# Neural-network predictions for materials that may not exist (not calculations)

With ML-DFT-r2SCAN, we obtain for tetragonal TeTm in I4₁md, No. 109 a plasma frequency of 2.81 eV.
With ML-DFT-r2SCAN, we obtain for a (0001) slab of trigonal Au₃C₄V₆ in P-31m, No. 162 a surface energy of 0.86 J/m².
Calculations on orthorhombic La₄Ni₂ScY in Amm2, No. 38 with ML-DFT-r2SCAN yield a plasma frequency of 2.26 eV.
With ML-r²SCAN+rVV10, we obtain for P4/nmm ThOTe(001) on Fd-3m C(110), fit 3 (remark: this method failed a lab check) a work of separation of 0.68 J/m².
With ML-r²SCAN+rVV10, we obtain for triclinic BrCaS₂Sb in P1, No. 1 an energy of formation of -1.33 eV per atom.
Calculations on monoclinic BeCs₂S₂ in P2₁/c, No. 14 with ML-HSEsol yield a static permittivity of 7.4.
Calculations on the GaPSb (Sb content 56.25%)/Hg₀.₀₆₂₅Zn₀.₁₂₅Cd₀.₈₁₂₅Se interface, strained to InP (001) with ML-HSE06+SOC (remark: this method failed a lab check) yield a hole barrier from the first layer into the second of 1.02 eV.
Calculations on Pd(110)/monolayer PbI₂ with ML-r²SCAN+rVV10 with HSE06 band edges (remark: this method failed a lab check) yield an electron barrier of 0.88 eV.
Calculations on tetragonal FrMgO₄Rb in P4bm, No. 100 with ML-r²SCAN+U yield a hole mass of 4.6 m_e.
With ML-DFT-r2SCAN, we obtain for rhombohedral AsN₂P in R-3, No. 148 a mean linear thermal expansion at 300 K of 6.8 ppm/K.
With ML-DFT-r2SCAN, we obtain for a dilute solid solution of platinum in Rh a heat of solution from its element of -0.08 eV.
With ML-DFT-r2SCAN, we obtain for a film of BiY on a-SiO₂ (remark: a learned potential made the glass) a unrelaxed work of separation of 0.88 J/m².
With ML-r²SCAN+rVV10, we obtain for F-43m CdS(100) on Pnnm RuP2(010) (remark: this method failed a lab check) a work of separation of 1.30 J/m².
With ML-r²SCANh, we obtain for trigonal CuLuSe₂ in P3m1, No. 156 an estimated band gap of 2.02 eV.
With ML-DFT-r2SCAN, we obtain for a (010) slab of triclinic Al₂MgO₆Pt in P-1, No. 2 an ionization potential of 6.02 eV.
Calculations on Ia-3 Lu2O3(100) on Cmce Ba2PdF6(100) with ML-r²SCAN+rVV10 with HSE06 band edges yield a valence offset (film less substrate) of 0.66 eV.
Calculations on the point defect Ge(P) in orthorhombic AsCdPSn in I2₁2₁2₁, No. 24 with ML-DFT-HSE06 (remark: further charges may be stable) yield a transition level above valence band (+1/0) of 0.05 eV.
Calculations on a (11-20) slab of trigonal AlAsDySb in P3m1, No. 156 with ML-r²SCAN+rVV10 (remark: 4f levels left out) yield an ionization potential of 4.61 eV.
With ML-r²SCAN+rVV10, we obtain for NbS₂/monolayer MoS₂ a unrelaxed work of separation of 0.32 J/m².
Calculations on monoclinic As₂KSe₆Y in P2₁, No. 4 with ML-r²SCAN+rVV10 yield a hole mass of 1.63 m_e.
With ML-r²SCAN+rVV10, we obtain for amorphous Bi₃In (remark: a learned potential made the glass) a formation energy of 0.02 eV/atom.
With ML-DFT-HSE06, we obtain for orthorhombic B₂CrHf₅N₁₀ in Pmc2₁, No. 26 an estimated band gap of 0.34 eV.
Calculations on the Ba₀.₅Pb₀.₅HfO₃/Ba₀.₅Sr₀.₅Zr₀.₇₅Hf₀.₂₅O₃ interface, strained to Ba₀.₅Pb₀.₅HfO₃ (001) with an ML model of a dielectric-dependent hybrid+SOC (remark: this method failed a lab check) yield a hole barrier from the first layer into the second of 0.76 eV.
Calculations on Cmcm Pd₃S(110) on top of R-3m BaTiF₆(11-20) with ML-r²SCAN+rVV10 (remark: this method failed a lab check) yield a work of separation of 0.39 J/m².
With ML-DFT-HSE06, we obtain for Zr on Sc's site in SrSc2(SeO3)4 in P-1 (remark: further charges may be stable) a transition level above valence band (+1/0) of 3.66 eV.
With ML-DFT-r2SCAN, we obtain for a dilute solid solution of sulfur in hexagonal Zr in P6₃/mmc, No. 194 a heat of solution from its element of -1.31 eV.
With ML-DFT-r2SCAN, we obtain for tetragonal AgGaSe₂ in I-42d, No. 122 (temperature: 300) a mean lattice thermal conductivity with one isotope of each element at 300 K by the Boltzmann equation in r2SCAN of 0.75 W/(m K).
Calculations on a (001) slab of tetragonal BiCuOs₄ in P4/mmm, No. 123 with an ML model of the study of adsorption in HSE06+D4 (starting from r²SCAN's structures) yield an adsorption energy of H by HSE06+D4 of 0.01 eV.
Calculations on Pmc21 AlInN2(110) [wurtzite (10-10)] on P21/c Ca3WO6(001) with ML-r²SCAN+rVV10 with HSE06 band edges yield a valence offset (film less substrate) of 1.87 eV.
With ML-r²SCAN+rVV10 with HSE06 band edges, we obtain for K(110) deposited on K-ended KMgF₃(001) an electron barrier of 2.23 eV.
Calculations on Th3ZrBr4N4 in P21 with ML-r²SCAN, quasi-harmonic to first order yield a mean linear thermal expansion at 300 K by r2SCAN of 11.1 10⁻⁶/K.
With ML-r²SCAN+rVV10, we obtain for monoclinic BiIn₉Mg₃O₁₂Te₆ in P2, No. 3 a mean lattice thermal conductivity with one isotope of each element at 300 K by the Boltzmann equation in r2SCAN of 3.00 W/(m K).